Estimates from a network trained on simulations for known or invented materials (not first-principles results).

As2Bi (space group Fmmm) by ML-r2SCAN+rVV10 → ε_2 at 0.75 eV excluding the intraband (Drude) term 37.0